Provenance: each value below was estimated by a machine-learned model emulating the named method, and none was calculated or measured. Some random noise has been added.

For reference, the estimated HSE06 pair binding energy (neutral charge states, negative if unbound) for the first-neighbour pair formed by the Cr interstitial and N substituting for O in BeO (P63mc) is 7.1 eV.
With exchange and correlation described by estimated HSE06, the binding energy (separated minus paired, all defects neutral) for the Mg-on-B substitution paired with one Sb atom in place of a host B atom at nearest-neighbour distance in BN (F-43m) is about 4.9 eV.
Note on Zr at an interstitial site paired with Pd occupying one N site at nearest-neighbour distance in orthorhombic Si2N2O: binding energy (drop in energy from two distant neutral defects to one neutral pair) with estimated HSE06 is 2.7 eV.
Checked the estimated HSE06 pairwise binding energy for a complex of an added C atom on top of the layer and substitutional Bi on the Mo site at nearest-neighbour separation in monolayer MoTe2 (remark: all defects neutral) and got 1.4 eV.
Applied to an extra Pd atom between lattice sites as a nearest neighbour of one Te atom in place of a host O atom in Hf0.5Zr0.5O2 in hafnia's polar orthorhombic form, with Hf and Zr in alternate (001) planes, estimated HSE06 gives the pair stabilization energy (energy saved by combining two neutral defects into a neutral complex) as 0.8 eV.
In the estimated HSE06 description of the Se_C substitutional defect directly beside the N-on-C substitution in SiC (P63mc), the pair stabilization energy (energy saved by combining two neutral defects into a neutral complex) is 1.73 eV.
Note on the 1NN complex of interstitial Fe with one N atom in an interstitial position in rhombohedral LaAlO3: neutral complex binding energy with estimated HSE06 is 4.0 eV.
Applied to the O_Te substitutional defect directly beside C at a site normally held by Te in CdTe, estimated HSE06 gives the pair dissociation energy (energy needed to split the neutral pair into isolated neutral defects) as about 0.00 eV.
If estimated HSE06 is used for the first-neighbour pair formed by Mo substituting for Ce and Y at a site normally held by Ce in fluorite CeO2, the resulting defect-pair binding energy (all species neutral, positive for attraction) is 0.6 eV.
This section concerns the As-on-Se substitution and a single N interstitial side by side in bulk 2H-WSe2, whose association energy (energy released on pairing, with all species neutral) in estimated HSE06 is 0.02 eV.
We report the estimated HSE06 pairing energy (isolated neutral defects minus neutral pair, positive if bound) for AlAs (F-43m) with the Ti interstitial sitting right next to substitutional Sc on the Al site as about 1.0 eV.
